# Values estimated by a neural network for possibly hypothetical materials

Calculations on migration of the S vacancy in rhombohedral Bi2S3 (bismuth sulphide) (space group R-3m) (ion charge: -2, path: the easiest) with ML-r2SCAN+rVV10 on a learned potential's paths yield a barrier height for migration of 1.01 eV.
Calculations on migration of the Ba vacancy in hexagonal BaSe (barium monoselenide) (space group P63mc) (ion charge: 2, path: the easiest) with ML-r2SCAN on a learned potential's paths yield a barrier height for migration of 0.93 eV.
Calculations on Ru interstitial migration in monoclinic BiRuTe (space group P21/c) (path: the easiest) with ML-r2SCAN on a learned potential's paths yield a barrier height for migration of 1.14 eV.
Calculations on migration of the C vacancy in cubic Zr3Ta3C (space group Fd-3m) (path: the easiest) with ML-r2SCAN on a learned potential's paths yield a barrier height for migration of 3.11 eV.